Surrogate-model predictions

formula; method; remark; ideal work of separation [J/m2]
D88 Ti5Si3(0001) on top of hexagonal Tc(0001); surrogate r2SCAN+rVV10; -; 4.95
orthorhombic Hf3AlN(001) on top of cubic Fe(110); surrogate r2SCAN+rVV10; -; 3.85
Pm-3m TiTc(111) on Pm-3m NdCd(110); surrogate r2SCAN+rVV10; -; 3.4
hexagonal Tc(10-10) on top of L12 VRh3(100); surrogate r2SCAN+rVV10; -; 5.57
bcc Na(100) on top of orthorhombic RbO(001); surrogate r2SCAN+rVV10; this method failed a lab check: work of separation; 0.1
rhombohedral HgIn(10-14) on top of trigonal Sb2Te(0001); surrogate r2SCAN+rVV10; -; 0.62
Pm-3m LaZn(100) on Fm-3m DyH2(111); surrogate r2SCAN+rVV10; -; 1.47
hexagonal Ti2AlC(0001) on top of D03 LaMg3(111); surrogate r2SCAN+rVV10; -; 2.52
P63/mmc Zr(0001) on Pnma Sb2S3(100); surrogate r2SCAN+rVV10; this method failed a lab check: work of separation; 3.33
P4/nmm ZrSiS(001) on R-3m Y2C(0001); surrogate r2SCAN+rVV10; -; 2.24
B2 TiRe(110) on top of hexagonal TaB2(10-11); surrogate r2SCAN+rVV10; -; 4.95
Na(110) on top of delafossite-type PtCoO2(01−12); surrogate r2SCAN+rVV10; this method has passed no lab check, and failed one on pairs that react; 1.54